Estimated by a model fitted to DFT

Q: What does ML-r²SCAN give for Zr-vacancy-assisted migration of Zr-site C in zirconia (P21/c, No. 14) (monoclinic, q=-4)?
A: The migration barrier is 3.67 eV.

Task: estimate the estimated HSE06 result for a defect pair of a S atom occupying a C lattice site and a Mg atom occupying a C lattice site (SC–MgC) in 3C-silicon carbide (F-43m, No. 216).
Answer: binding energy Eb ((Mg_C–S_C)⁰ from Mg_C²⁻ + S_C²⁺, positive means attraction) 1.65 eV

Task: estimate the ML-estimated HSE06 result for a defect pair of the O self-interstitial and interstitial Cu (O_i–Cu_i) in monoclinic hafnium oxide (P21/c, No. 14).
Answer: binding energy Eb (Fermi energy at mid-gap, positive means attraction) 1.04 eV

Task: estimate the ML-estimated HSE06 result for Cu on Ga's site next to interstitial F in zinc-blende GaAs (F-43m).
Answer: binding energy Eb (Fermi energy at the valence band edge, positive means attraction) 0.4 eV

Q: What does ML-predicted HSE06 give for Ag on Ga's site next to interstitial O in wurtzite GaN (P63mc) (remark: shallow levels aren't counted)?
A: The (-/0) acceptor level above the valence band is 1.15 eV.

Q: What does ML-HSE06 give for a defect pair of a Sc atom occupying a Zr lattice site and a Na atom occupying a Hf lattice site (ScZr–NaHf) in HZO (Pc, No. 7) (an ordered alloy) (remark: shallow levels aren't counted)?
A: The (2-/-) double acceptor level above the valence band is 1.35 eV.

Task: estimate the ML-HSE06 result for Sn migration by the interstitial mechanism in ZrSiO4 (I41/amd) (zircon-type, charge 0).
Answer: migration barrier 0.37 eV

Task: estimate the ML-estimated HSE06 result for a pair made of a Zn-for-B substitution and an O-for-As substitution in cubic BAs (No. 216).
Answer: binding energy Eb (neutral pair from neutral constituents, positive means attraction) 2.6 eV

Task: estimate the ML-HSE06 result for a defect pair of interstitial Mn and a C atom occupying an O lattice site (Mn_i–C_O) in beta-gallium oxide.
Answer: binding energy Eb ((C_O–Mn_i)⁰ from C_O⁰ + Mn_i⁰, positive means attraction) 1.58 eV

Task: estimate the ML-predicted HSE06 result for a defect pair of a missing In atom and a Fe atom occupying an In lattice site (VIn–FeIn) in bixbyite indium oxide.
Answer: binding energy Eb (Fermi energy at mid-gap, positive means attraction) 0.33 eV

Q: What does ML-estimated HSE06 give for Li on Al's site next to N on O's site in alpha-Al2O3 (R-3c)?
A: The binding energy Eb (Fermi energy at mid-gap, positive means attraction) is -1.01 eV.

Q: What does ML-HSE06 give for a defect pair of a Sb atom occupying an Al lattice site and an As atom occupying a N lattice site (SbAl–AsN) in aluminum nitride?
A: The binding energy Eb ((As_N–Sb_Al)⁻ from As_N⁰ + Sb_Al⁻, positive means attraction) is 0.86 eV.